Estimates for ideal, clean interfaces

{"compound": "hexagonal cobalt (10-10) grown on body-centered cubic niobium (100)", "method": "ML-r²SCAN+rVV10", "work of separation [J/m²]": 4.21}